# A fitted model's guesses (not simulated directly)

tetragonal NiCo2La6Sr2C (space group P4mm, No. 99)
functional: ML-r2SCAN
remark: without LO-TO splitting
ω_max(Γ): 300 cm⁻¹